Output of a DFT surrogate for real and hypothetical materials (not first-principles results):

Mo(110) deposited on BaO-terminated BaZrO3(001)
functional: ML-r2SCAN+rVV10 with HSE06 band edges
Schottky barrier to the conduction band: 1.01 eV

Tl(0001) deposited on Li3PO4(110)
functional: ML-r2SCAN+rVV10 with HSE06 band edges
Schottky barrier to the conduction band: 4.40 eV

Ce(001) deposited on tetragonal zirconia-type ZrO2(001)
functional: ML-r2SCAN+rVV10 with HSE06 band edges
Schottky barrier to the conduction band: 0.86 eV

Na(110) on GaPO4(01−12) (berlinite structure)
functional: ML-r2SCAN+rVV10 with HSE06 band edges
Schottky barrier to the conduction band: 1.69 eV

Ag(001) deposited on NaCl(110)
functional: ML-r2SCAN+rVV10 with HSE06 band edges
Schottky barrier to the conduction band: 2.62 eV

W(110) deposited on Li-terminated LiAlO2(101)
functional: ML-r2SCAN+rVV10 with HSE06 band edges
Schottky barrier to the conduction band: 2.01 eV

NiAl(110) deposited on CaF2(110)
functional: ML-r2SCAN+rVV10 with HSE06 band edges
Schottky barrier to the conduction band: 3.53 eV

Ag(111) deposited on YOF(0001)
functional: ML-r2SCAN+rVV10 with HSE06 band edges
Schottky barrier to the conduction band: 3.15 eV

Ni(111) deposited on YPO4(100)
functional: ML-r2SCAN+rVV10 with HSE06 band edges
Schottky barrier to the conduction band: 3.74 eV

Os(0001) deposited on anatase-type TiO2(101)
functional: ML-r2SCAN+rVV10 with HSE06 band edges
Schottky barrier to the conduction band: 0.32 eV

V(110) deposited on Sr-terminated SrZrO3(010)
functional: ML-r2SCAN+rVV10 with HSE06 band edges
Schottky barrier to the conduction band: 0.80 eV

In(101) deposited on GaPO4(01−12)
functional: ML-r2SCAN+rVV10 with HSE06 band edges
Schottky barrier to the conduction band: 2.28 eV